At the ML-r²SCAN level, Ag$_2$Cr$_2$SiS$_6$ in P$\bar{1}$ shows a volume of 20.7 Å³/atom.
At the ML-r²SCAN level, FeZr$_{23}$S$_{12}$ in Pmm2 shows a volume of 19.1 Å³/atom.